Task: estimate the ML-r2SCAN+rVV10 result for Rh(111) on NiSi2(110) (fluorite structure) (remark: this method failed a lab check).
Answer: work of separation 4.6 J/m²

Q: What does ML-r²SCAN give for amorphous (MgO)<sub>0.424</sub>(SiO<sub>2</sub>)<sub>0.4</sub>(La<sub>2</sub>O<sub>3</sub>)<sub>0.118</sub>(Sc<sub>2</sub>O<sub>3</sub>)<sub>0.059</sub> (remark: a learned potential made the glass)?
A: The predicted gap with tail states is 4.3 eV.